Machine-learning estimates, not calculations

We ran surrogate HSE06 on Pd migration by the interstitial mechanism in HfO2 [P21/c] (monoclinic, charge 0) and found that its migration enthalpy is 2.32 eV.